Estimated by a model fitted to DFT

Ti6Ge5 (110)/TaSi2 (10-11) stack; surrogate r2SCAN+rVV10; work of separation: 3.36 J/m²
CoSi (100)/ThP (100) stack; surrogate r2SCAN+rVV10; work of separation: 2.1 J/m²
Pm-3n Nb3Sn(110) on F-43m ZnS(100); surrogate r2SCAN+rVV10 (remark: this method failed a lab check: work of separation); work of separation: 2.84 J/m²
CdSnAs2 (110)/NdSe2 (100) stack; surrogate r2SCAN+rVV10; work of separation: 0.55 J/m²